Estimated by a model fitted to DFT

crystal, system, functional, remark, +1/0 ionization level above the VBM [eV]
monoclinic HfO2, Ca substituting for Hf paired with Ca at a site normally held by Hf at nearest-neighbour distance, ML-HSE06, shallow levels aren't counted, 0.34